Machine-learning estimates, not calculations

- AuSn (0001) [P6₃/mmc] on top of TiAl₃ (112) [I4/mmm]: estimated r²SCAN+rVV10 work per unit area to separate the interface into two free surfaces 2.53 J/m^2
- LiAlSi (110) [F-43m] on top of GaSb (100) [F-43m]: estimated r²SCAN+rVV10 work per unit area to separate the interface into two free surfaces 0.95 J/m^2
- TiAl-terminated antiperovskite-type Ti₃AlN (001) with a Ti (0001) overlayer: estimated r²SCAN+rVV10 (remark: this method has passed no lab check, and failed one on pairs that react) reversible work per unit area to separate the interface into two free surfaces 3.59 J/m^2
- HfO₂ (111) (baddeleyite type) with a Cd (0001) overlayer: estimated r²SCAN+rVV10 (remark: this method failed a lab check: a work of adhesion's change between two substrates) reversible work per unit area to separate the interface into two free surfaces 0.48 J/m^2
- SiC (100) [F-43m] on top of LaSeF (10-12) [P6₃/mmc]: estimated r²SCAN+rVV10 work per unit area to separate the interface into two free surfaces 2.34 J/m^2
- Ni₃Ge (111) [Pm-3m] on top of SnSe₂ (0001) [P-3m1]: estimated r²SCAN+rVV10 (remark: this method failed a lab check: work of separation) work per unit area to separate the interface into two free surfaces 1.47 J/m^2
- Nb₃Sn (100) [Pm-3n] on top of LaBO₃ (100) [Pnma]: estimated r²SCAN+rVV10 (remark: this method failed a lab check: work of separation) work per unit area to separate the interface into two free surfaces 1.5 J/m^2
- Pm-3m HoTl(110) on Pbcn W2C(010): estimated r²SCAN+rVV10 work per unit area to separate the interface into two free surfaces 3.66 J/m^2
- P6/mmm LaGa2(0001) on Pnma Ni3B(010): estimated r²SCAN+rVV10 work per unit area to separate the interface into two free surfaces 3.82 J/m^2
- rhombohedral MoB2-type MoB₂ (01−12) with a Ta (110) overlayer: estimated r²SCAN+rVV10 (remark: this method has passed no lab check, and failed one on pairs that react) reversible work per unit area to separate the interface into two free surfaces 5.16 J/m^2
- P-3m1 SnSe2(0001) on Cmcm DyCl3(021): estimated r²SCAN+rVV10 work per unit area to separate the interface into two free surfaces 0.12 J/m^2
- NbRh₃ (100) [Pm-3m] on top of YMg (110) [Pm-3m]: estimated r²SCAN+rVV10 work per unit area to separate the interface into two free surfaces 3.98 J/m^2